| compound | symmetry | method | imaginary part of the interband dielectric function at 0.75 eV |
|---|---|---|---|
| Cu-Au compound CuAu3 | Cmmm | ML-r2SCAN meta-GGA | 15 |
| Mn-Mo compound MnMo6 | R-3m | ML-r2SCAN meta-GGA | 69 |
| TmRhSi | P63/mmc | ML-r2SCAN meta-GGA | 30 |
| ScPd3Zn2 | Cmmm | ML-r2SCAN meta-GGA | 41 |